Surrogate-model predictions

Calculations on Te on O's site next to a vacancy of Si in HfSiO4 (space group I41/amd) with surrogate hybrid DFT (HSE06) (remark: shallow levels aren't counted) yield an E_c − ε(-4/-2) of 2.75 eV.
With estimated hybrid DFT (HSE06), we obtain for the Mg–Na complex (Mg(Hf)–Na(Hf)) in hafnium zirconium oxide (HfZrO4) (space group Pc, no. 7) (ordered mixed crystal) (remark: shallow levels aren't counted) an E_c − ε(-2/-1) of 4.12 eV.
Calculations on the Sb–Si complex (Sb(Ga)–Si(In)) in CuAu-I ordered InGaAs2 (space group P-4m2, no. 115) (ordered mixed crystal) with surrogate hybrid DFT (HSE06) (remark: shallow levels aren't counted) yield an E_c − ε(+1/+3) of 0.09 eV.
With ML-predicted hybrid DFT (HSE06), we obtain for the As–P complex (As(O)–P(In)) in bixbyite In2O3 (space group Ia-3, no. 206) (remark: shallow levels aren't counted) an E_c − ε(+1/+3) of 1.19 eV.
Calculations on the Lu–Mg complex (Lu(Hf)–Mg(Hf)) in monoclinic HfO2 (space group P2_1/c, no. 14) with estimated hybrid DFT (HSE06) (remark: shallow levels aren't counted) yield an E_c − ε(-1/0) of 4.75 eV.
Calculations on the Ga–N complex (Ga(Si)–N(i)) in 4H-SiC with estimated hybrid DFT (HSE06) (remark: shallow levels aren't counted) yield an E_c − ε(-2/-1) of 0.47 eV.
Calculations on the Sc–Zn complex (Sc(Zr)–Zn(Zr)) in baddeleyite (ZrO2) with ML-predicted hybrid DFT (HSE06) (remark: shallow levels aren't counted) yield an E_c − ε(-3/-1) of 3.62 eV.
With ML-hybrid DFT (HSE06), we obtain for the As–Zr complex (As(N)–Zr(Si)) in sinoite (Si2N2O) (remark: shallow levels aren't counted) an E_c − ε(-1/0) of 1.35 eV.
Calculations on the Ca–Li complex (Ca(Al)–Li(Al)) in sapphire (Al2O3) with surrogate hybrid DFT (HSE06) (remark: shallow levels aren't counted) yield an E_c − ε(-1/0) of 6.7 eV.
With surrogate hybrid DFT (HSE06), we obtain for the Be–Na complex (Be(Y)–Na(Y)) in bixbyite Y2O3 (remark: shallow levels aren't counted) an E_c − ε(-3/-2) of 3.7 eV.
With ML-estimated hybrid DFT (HSE06), we obtain for the As–Si complex (As(S)–Si(S)) in zinc-blende ZnS (remark: shallow levels aren't counted) an E_c − ε(-3/-2) of 0.79 eV.
Calculations on Ti on Mo's site next to Ti on Mo's site in 2H-MoS2 (space group P63/mmc) with ML-estimated hybrid DFT (HSE06) (remark: shallow levels aren't counted) yield an E_c − ε(-2/-1) of 0.93 eV.